crystal, symmetry, functional, remark, top optical phonon [cm-1]
(H3O)2TeCl6, Pbcn, ML-r²SCANh, without LO-TO splitting, 3657